Surrogate-model predictions

- HfZrO4 (Pc), Ta on the Hf site next to interstitial Cr, an ordered alloy: estimated HSE06 (remark: shallow levels aren't counted) -3/-4 level relative to the VBM 5.33 eV